Surrogate-model predictions

Task: estimate the estimated HSE06 result for As at a site normally held by Hf with interstitial F as its nearest neighbour in monoclinic HfO2 (P21/c) (remark: shallow levels aren't counted).
Answer: 0/-2 charge-state transition energy above the VBM 3.48 eV

Task: estimate the estimated HSE06 result for an interstitial N atom with a single O atom replacing As as its nearest neighbour in c-BAs (remark: shallow levels aren't counted).
Answer: transition level above valence band (0/-1) 1.5 eV

Task: estimate the ML-predicted HSE06 result for the N_O substitutional defect adjacent to C substituting for Zr in monoclinic ZrO2 (remark: shallow levels aren't counted).
Answer: position of the +5/+4 level above the VBM 0.96 eV

Task: estimate the ML-HSE06 result for the nearest-neighbour configuration of one Li atom in place of a host Al atom and F at a site normally held by O in θ-Al2O3 (remark: shallow levels aren't counted).
Answer: ε(0/-1) referenced to the valence band edge 1.04 eV

Task: estimate the estimated HSE06 result for the Br_C substitutional defect and an extra O atom between lattice sites side by side in 4H-SiC (remark: shallow levels aren't counted).
Answer: ε(+3/+1) above the valence band maximum 0.66 eV

Q: What does ML-predicted HSE06 give for the Li_Si-P_Si complex in α-quartz SiO2 (P3221) (remark: shallow levels aren't counted)?
A: The ε(+2/+1) above the valence band maximum is 0.38 eV.

Task: estimate the estimated HSE06 result for magnesium replacing a gallium atom next to titanium substituting for indium in InGaZnO4 (P2/m) (an ordered alloy) (remark: shallow levels aren't counted).
Answer: energy of the +1/0 transition above the valence band top 0.13 eV

Q: What does ML-estimated HSE06 give for a Li_i interstitial next to interstitial Na in diamond-cubic Ge (Fd-3m) (remark: shallow levels aren't counted)?
A: The thermodynamic +2/0 level above the valence band is 0.62 eV.

Q: What does ML-HSE06 give for the first-neighbour pair formed by Be occupying one C site and Be on the C sublattice in C (Fd-3m) (remark: shallow levels aren't counted)?
A: The transition level above valence band (+1/0) is 0.2 eV.

Task: estimate the ML-predicted HSE06 result for an empty N lattice site in the first coordination shell of an interstitial Ni atom in hexagonal GaN (remark: shallow levels aren't counted).
Answer: ε(0/-1) above the valence band maximum 3.03 eV

Task: estimate the surrogate HSE06 result for a complex of O on the N sublattice and the Sr_B substitutional defect at nearest-neighbour separation in BN (F-43m) (remark: shallow levels aren't counted).
Answer: +1/0 thermodynamic level (from VBM) 0.89 eV

Q: What does ML-predicted HSE06 give for the Mg-on-Mo substitution in the first coordination shell of substitutional La on the Mo site in bulk 2H-MoS2 (remark: shallow levels aren't counted)?
A: The position of the -1/-2 level above the VBM is 0.73 eV.

Q: What does ML-predicted HSE06 give for interstitial Cr beside Sr in place of one Ti atom in rutile TiO2 (P42/mnm) (remark: shallow levels aren't counted)?
A: The -1/-2 ionization level above the VBM is 3.17 eV.

Q: What does ML-estimated HSE06 give for F substituting for O paired with a Ti_Ge substitution in quartz-type GeO2 (remark: shallow levels aren't counted)?
A: The (+1/-1) level measured from the valence band maximum is 4.29 eV.

Q: What does ML-predicted HSE06 give for the As_Ga-V_O complex in β-Ga2O3 (remark: shallow levels aren't counted)?
A: The ε(+4/+2) − E_V is 1.67 eV.

Task: estimate the surrogate HSE06 result for the nearest-neighbour pair of the Fe interstitial and a single Al atom replacing La in hexagonal La2O3 (P-3m1) (remark: shallow levels aren't counted).
Answer: ε(0/-1) referenced to the valence band edge 4.85 eV

Task: estimate the ML-HSE06 result for one Sc atom in place of a host Be atom adjacent to Ca at a site normally held by Be in wurtzite BeO (P63mc) (remark: shallow levels aren't counted).
Answer: -1/-3 thermodynamic level (from VBM) 9.17 eV

Q: What does ML-HSE06 give for a complex of substitutional tin on the aluminum sublattice and a missing aluminum atom in wurtzite AlN (remark: shallow levels aren't counted)?
A: The energy of the +2/+1 transition above the valence band top is 0.22 eV.

Q: What does surrogate HSE06 give for a complex of Hf on the In sublattice and Si substituting for O at nearest-neighbour separation in bixbyite In2O3 (remark: shallow levels aren't counted)?
A: The ε(+3/+1) − E_V is 1.75 eV.

Q: What does estimated HSE06 give for Pd on Si's site next to Pt on Ge's site in zinc-blende SiGe (F-43m) (an ordered alloy) (remark: shallow levels aren't counted)?
A: The thermodynamic charge transition level (+1/0) from the valence band is 0.04 eV.

Q: What does ML-HSE06 give for Cu at a site normally held by Zn next to C substituting for O in B4 ZnO (remark: shallow levels aren't counted)?
A: The thermodynamic charge transition level (+3/+2) from the valence band is 0.53 eV.

Q: What does ML-predicted HSE06 give for the Mg-on-Si substitution with W occupying one Si site as its nearest neighbour in zircon (ZrSiO4) (remark: shallow levels aren't counted)?
A: The transition level for +1/0 relative to the VBM is 0.93 eV.

Task: estimate the estimated HSE06 result for substitutional Lu on the Zn site immediately neighbouring a single Sc atom replacing Zn in cubic ZnS (remark: shallow levels aren't counted).
Answer: location of ε(+2/+1) above the valence band edge 2.63 eV

Task: estimate the surrogate HSE06 result for C on the Ti site paired with Lu at a Sr site in tetragonal SrTiO3 (remark: shallow levels aren't counted).
Answer: transition level above valence band (+2/+1) 0.47 eV

Task: estimate the estimated HSE06 result for the V_Mg-Fe_i pair in MgO (Fm-3m) (remark: shallow levels aren't counted).
Answer: ε(-1/-2) referenced to the valence band edge 6.1 eV

Q: What does surrogate HSE06 give for Zn occupying one Ga site immediately neighbouring Mg substituting for Ga in zinc-blende GaSb (F-43m) (remark: shallow levels aren't counted)?
A: The energy of the -1/-2 transition above the valence band top is 0.18 eV.

Q: What does estimated HSE06 give for an O interstitial beside As substituting for Hf in HfZrO4 (Pc) (an ordered alloy) (remark: shallow levels aren't counted)?
A: The transition level for -1/-3 relative to the VBM is 3.64 eV.

Task: estimate the ML-HSE06 result for the Si_i defect directly beside the Cr interstitial in diamond cubic Si (Fd-3m) (remark: shallow levels aren't counted).
Answer: transition level above valence band (+1/0) 0.42 eV

Task: estimate the estimated HSE06 result for a complex of substitutional lutetium on the tin sublattice and tantalum at a tin site in rutile SnO2 (P42/mnm) (remark: shallow levels aren't counted).
Answer: transition level above valence band (+1/0) 0.35 eV

Q: What does ML-predicted HSE06 give for I on the O sublattice directly beside a single Ag atom replacing Hf in HfSiO4 (I41/amd) (remark: shallow levels aren't counted)?
A: The +1/0 level relative to the VBM is 0.96 eV.

Q: What does ML-predicted HSE06 give for Mo at a site normally held by Sc adjacent to Hf at a site normally held by Sc in cubic Sc2O3 (Ia-3) (remark: shallow levels aren't counted)?
A: The transition level above valence band (+3/+2) is 2.33 eV.